Task: estimate the ML-r2SCAN+rVV10 result for K$_{4}$CdP$_{2}$ (R-3m, rhombohedral).
Answer: mean phonon frequency 128 cm-1